Surrogate-model predictions

monoclinic Lu₂WO₆(101) deposited on cubic LiBr(110) / surrogate r2SCAN+rVV10 / work of separation per unit area: 1.05 J m⁻²
NaCl-type ThGe(100) deposited on tetragonal FePt(001) / surrogate r2SCAN+rVV10 / work of separation per unit area: 3.48 J m⁻²
cubic ScB₁₂(110) deposited on orthorhombic Cu₂GeTe₃(010) / surrogate r2SCAN+rVV10 / work of separation per unit area: 1.76 J m⁻²
hexagonal Ti(0001) deposited on CsCl-type HoHg(110) / surrogate r2SCAN+rVV10 / work of separation per unit area: 2.98 J m⁻²